# Properties predicted by machine learning for real and hypothetical materials (not calculations)

rhombohedral CaTi(PO4)2 (R3) / ML-r²SCAN+U / ratio of bulk modulus to shear modulus 1.71
orthorhombic RbMn2V2O7Cl (Pma2) / ML-r²SCAN+U shifted to the HSE06 gap / estimated E_onset − E_g 0.030 eV